Estimates for ideal, clean interfaces

When I-42d CuGaS2(103) on I-42d CuBSe2(103) is calculated with ML-estimated r2SCAN+rVV10, the work of separation is 1.4 J/m2.
We ran ML-estimated r2SCAN+rVV10 on C40 NbGe$_{2}$(10$\bar{1}$0) grown on β′-TaRu(111) and found that its work of separation is 4 J/m2.
We ran ML-estimated r2SCAN+rVV10 on Fm-3m LuS(100) on Cmcm ScSi(001) and found that its work of separation is 1.4 J/m2.
We ran ML-estimated r2SCAN+rVV10 on P63/mmc Tb(0001) on P21/c Co2Al9(001) and found that its work of separation is 3.2 J/m2.
We ran ML-estimated r2SCAN+rVV10 on tetragonal NbPd$_{3}$(112) grown on cubic FeRh(111) and found that its work of separation is 3.6 J/m2.
When Fm-3m Au(111) on Im-3m Cs(110) is calculated with ML-estimated r2SCAN+rVV10, the work of separation is 1.1 J/m2.
We ran ML-estimated r2SCAN+rVV10 on Ce(001) on ZrO2(001) (baddeleyite structure) (remark: this method failed a lab check: a work of adhesion's change between two substrates) and found that its work of separation is 2.1 J/m2.
We ran ML-estimated r2SCAN+rVV10 on tetragonal CoPt(001) grown on trigonal HfTe$_{2}$(0001) and found that its work of separation is 1.2 J/m2.
We ran ML-estimated r2SCAN+rVV10 on monoclinic TaSb$_{2}$(10$\bar{1}$) grown on Td-WTe$_{2}$(001) and found that its work of separation is 0.3 J/m2.
When cubic GaAs(111)A grown on cubic Si(111) is calculated with ML-estimated r2SCAN+rVV10, the work of separation is 1.9 J/m2.
We ran ML-estimated r2SCAN+rVV10 on hcp Tl(0001) grown on cubic LaSn$_{3}$(111) and found that its work of separation is 1 J/m2.
When I4/mcm SrS2(001) on R-3m CuCrO2(1-102) is calculated with ML-estimated r2SCAN+rVV10, the work of separation is 1.2 J/m2.
We ran ML-estimated r2SCAN+rVV10 on Pa-3 PdSb2(100) on Fm-3m Mg2Si(110) (remark: this method failed a lab check: work of separation) and found that its work of separation is 1.2 J/m2.
We ran ML-estimated r2SCAN+rVV10 on Fm-3m LuS(100) on Pnma Cr3C(011) and found that its work of separation is 2.5 J/m2.
We ran ML-estimated r2SCAN+rVV10 on tetragonal MoSi$_{2}$(001) grown on orthorhombic HfSi(210) and found that its work of separation is 2.7 J/m2.
We ran ML-estimated r2SCAN+rVV10 on trigonal CaMg$_{2}$As$_{2}$(0001) grown on cubic CeO$_{2}$(111) and found that its work of separation is 1 J/m2.